Predictions of a model fitted to DFT for real and hypothetical materials (not calculations)

Be8Ge2RhAu6 (space group P6_3/mcm), (10-11) surface by ML-r2SCAN+rVV10 -> vacuum work function 4.76 eV